Values estimated by a neural network for materials that may not exist

SrBF5 [P21/c] / ML-r2SCAN / mean electron mass 0.62 electron masses
CaMgP14 (calcium magnesium phosphide) [Pnma] / ML-r2SCAN / hole mass 1.87 m_e
Ti2Ru2SiC3 [R3m] / ML-PBEsol / bulk modulus 263 GPa
Sc7O2Te2 [Imm2] / ML-r2SCAN / shear modulus 47.4 GPa
EuSn2Br6 (europium tin bromide) [R-3m] / ML-PBEsol + spin-orbit coupling / resistivity at 300 K 75 μΩ cm
Na2S (111) [Fm-3m]/YOF (0001) [R-3m] / ML-r2SCAN+rVV10 with HSE06 band edges / valence offset (film less substrate) 2.53 eV
IrInGe (iridium indium germanide) [P4mm] / ML-PBEsol / predicted band gap 0.00 eV
Na2Ca2(CO3)3 [Amm2] / ML-HSE06 / predicted band gap 6.54 eV